# Surrogate-model predictions for possibly hypothetical materials (not simulated directly)

| Formula | Symmetry | Functional | Remark | Result |
|---|---|---|---|---|
| a-GeSiS (atomic ratio Ge:Si:S = 12:19:69) | - | an ML model of a learned potential | - | ρ 1.84 g/cm3 |
| tetragonal MgZn5CuPt | P-4m2 | ML-r2SCAN meta-GGA | - | bulk modulus K 110 GPa |
| film of SiO2(001) [P41212] on cubic SrZrO3(100) | - | ML-r2SCAN+rVV10 with HSE06 band edges | - | hole barrier from SiO2 into SrZrO3 -1.93 eV |
| a-Ti22.4Si10.1Y1O66.5 | - | ML-r2SCAN meta-GGA | a learned potential made the glass | energy of formation per atom -2.93 eV/atom |
| a-W15.7Hf6.5Ti5.9O71.9 | - | ML-r2SCAN+rVV10 | a learned potential made the glass | Young's modulus of elasticity 55 GPa |
| (100) monoclinic Sr2MnNbO6 surface | C2/c | ML-r2SCAN meta-GGA | - | IP 4.29 eV |
| film of trigonal SrMg2As2(10-11) on orthorhombic AlO2H(100) | - | ML-r2SCAN+rVV10 with HSE06 band edges | - | hole barrier from SrMg2As2 into AlO2H 4.42 eV |
| (11-1) monoclinic NiAl5O9 surface | Cc | ML-r2SCAN+U | - | IP 6.98 eV |
| Au(111) on SrO(110) (rock salt structure) | - | ML-r2SCAN+rVV10 with HSE06 band edges | - | n-type Schottky barrier height 2.49 eV |
| orthorhombic Cs3IO5 | Cmcm | ML-r2SCAN meta-GGA | - | effective mass of holes 14.6 mₑ |
| tetragonal BaScGe | P4/nmm | ML-GGA-PBEsol | - | electrical resistivity at 300 K 114 micro-ohm cm |
| fcc Pb(110)/cubic MgS(100) interface | - | ML-r2SCAN+rVV10 with HSE06 band edges | this method failed a lab check | n-type Schottky barrier height 1.58 eV |